Rough figures, taken from calculations and perturbed at random

approximate HSE06 gives substitutional calcium on the zirconium site neighboring the oxygen vacancy (Ca_Zr–V_O) in monoclinic ZrO2 a (0/1-) CTL above the VBM of 4.71 eV.
approximate HSE06 gives substitutional barium on the hafnium site neighboring substitutional nitrogen on the oxygen site (Ba_Hf–N_O) in baddeleyite-type HfO2 a (2+/1-) CTL above the VBM of 2 eV.
approximate HSE06 gives vanadium (V, which isn't a vacancy) on Si's site next to interstitial H in 4H-SiC (P63mc) a (1-/2-) CTL above the VBM of 2.28 eV.
approximate HSE06 gives substitutional gallium on the aluminum site neighboring an oxygen self-interstitial (Ga_Al–O_i) in sapphire (Al2O3) an association energy (EF = Ev + Eg/2, > 0 is attractive) of 0.01 eV.
approximate HSE06 gives substitutional boron on the aluminum site neighboring substitutional germanium on the aluminum site (B_Al–Ge_Al) in AlN an association energy (neutral pair from neutral constituents, > 0 is attractive) of 0.18 eV.